At the ML-r2SCAN level, triclinic Lu₄Ti₃O₁₂ (space group P1̄, #2) shows an estimated volume deformation potential of the minimum direct band gap of 0.35 eV.
According to ML-r2SCAN, rhombohedral Sc₃Ni₇Cd₂ (space group R3̄m, #166) has a volume-normalised absorption cross-section of a small spherical particle in water over 700–1350 nm of 4.01 μm²/μm³.
At the ML-r2SCAN level, a neutral Nb vacancy in Ti10Nb6N15 (space group P3) (Nb-rich) shows a formation energy before relaxation of 2.88 eV.
According to ML-r2SCAN, trigonal ZnBeSe₂ (space group P3, #143) has a first moment of the normalized phonon density of states of 233 cm^-1.
At the ML-r2SCAN level, tetragonal Po₂SbS₄ (space group I4₁/a, #88) shows an imaginary part of the dielectric constant due to interband transitions at 0.5 eV of 19.7.
According to ML-r2SCAN+U, monoclinic trivanadium pentoxide (V₃O₅) (space group C2/c, #15) has an E of 248 GPa.
According to ML-r2SCAN shifted to the HSE06 gap, monoclinic CaMg₄S₅ (space group C2/m, #12) has an α_dir(589 nm) of 0.0 per μm.
At the ML-r2SCAN shifted to the HSE06 gap+SOC level, Sr4BiAsI2 (space group P2/m) shows a direct absorption onset at α = 1 μm⁻¹ of 1.48 eV.